Properties predicted by machine learning for materials that may not exist

monoclinic W2La2CaSe8 [#9] by ML-r2SCAN -> electronic part of the relative permittivity (εel) 10.0
Ga2MoO4(SeO3)2 [Pnma] by ML-r2SCAN -> electronic part of the relative permittivity (εel) 3.64